Estimates for ideal, clean interfaces

When Cu₃Sn (100) deposited on Au (111) is calculated with estimated r²SCAN+rVV10, the interface separation energy is 2 J m-2. We ran estimated r²SCAN+rVV10 on TiC (100) deposited on TiAl (101) and found that its interface separation energy is 2.9 J m-2. When the V (110)–OsO₂ (110) interface is calculated with estimated r²SCAN+rVV10 (remark: this method has passed no lab check, and failed one on pairs that react), the work of interfacial separation per unit area is 5.2 J m-2. When I4/mcm Ta2Ni(110) on Pnma Ru4Si3(010) is calculated with estimated r²SCAN+rVV10, the interface separation energy is 5.1 J m-2. When I-42d ZnGeAs2(101) on I-42d CuGaSe2(101) is calculated with estimated r²SCAN+rVV10, the interface separation energy is 0.7 J m-2. When TaNi₂ (001) deposited on ZrSiO₄ (110) is calculated with estimated r²SCAN+rVV10 (remark: this method failed a lab check: work of separation), the interface separation energy is 1.3 J m-2. We ran estimated r²SCAN+rVV10 on AlInP₂ (100) [zincblende (110)] deposited on ZnAl₂O₄ (110) and found that its interface separation energy is 1.7 J m-2. We ran estimated r²SCAN+rVV10 on Pd₂Ge (112̄1) deposited on CoGe (100) and found that its interface separation energy is 2.6 J m-2.